ML estimates (not calculations)

## amorphous Hf68La17Ti15 oxide
ML-r²SCAN with HSE06's shift results
remark: a learned potential made the glass; this method failed a lab check
estimated Tauc gap: 4.47 eV

## glassy NbZrLaOx (Nb:Zr:La = 73:23:4)
ML-r²SCAN with HSE06's shift results
remark: a learned potential made the glass; this method failed a lab check
estimated Tauc gap: 4.24 eV

## amorphous Si24Ge30S46
ML-r²SCAN with HSE06's shift results
remark: a learned potential made the glass; this method failed a lab check
estimated Tauc gap: 1.25 eV

## amorphous La47Ti30Mg13Ca10 oxide
ML-r²SCAN with HSE06's shift results
remark: a learned potential made the glass; this method failed a lab check
estimated Tauc gap: 4.69 eV

## amorphous Ti42Hf35Al23 oxide
ML-r²SCAN with HSE06's shift results
remark: a learned potential made the glass; this method failed a lab check
estimated Tauc gap: 4.23 eV

## glassy TaLaOx (Ta:La = 69:31)
ML-r²SCAN with HSE06's shift results
remark: a learned potential made the glass; this method failed a lab check
estimated Tauc gap: 4.89 eV

## glassy SiPWOx (Si:P:W = 62:29:9)
ML-r²SCAN with HSE06's shift results
remark: a learned potential made the glass; this method failed a lab check
estimated Tauc gap: 4.85 eV

## glassy AlSrZrOx (Al:Sr:Zr = 78:19:3)
ML-r²SCAN with HSE06's shift results
remark: a learned potential made the glass; this method failed a lab check
estimated Tauc gap: 5.56 eV